TlFeSe2 (C2/m), (20-1) surface, from the bulk band edges by ML-DFT-HSE06 -> ionization potential (IP) 5.34 eV
Zr5Mn3Ni2Ag10O20 (P2/m) by ML-r2SCAN+U -> conduction-band effective mass 0.70 m_0